Machine-learning estimates, not calculations

* monoclinic HfO2, complex of substitutional sodium on the hafnium sublattice and a fluorine atom at an interstitial site: ML-HSE06 (remark: shallow levels aren't counted) ε(-1/-2) referenced to the valence band edge 1.26 eV
* Si (silicon), vanadium substitutional neighboring a Pd substitutional: ML-predicted DFT-HSE06 (remark: shallow levels aren't counted) (0/−1) defect level above the top of the valence band 0.79 eV